Predictions of a model fitted to DFT for materials that may not exist (not simulated directly):

With ML-r2SCAN with HSE06 band edges, we obtain for Cl_O in barium metasilicate (space group Pmmn) (under the most favorable growth conditions for the defect) (remark: further charges may be stable) a formation energy with Fermi level in mid gap of 1.86 eV.